Machine-learning estimates, not calculations

polar orthorhombic HfO2, 1NN complex of an extra H atom between lattice sites with the N_i defect
functional: ML-estimated HSE06
binding energy associated with H_i(+1) + N_i(+1) → H_i–N_i(+2): 0.13 eV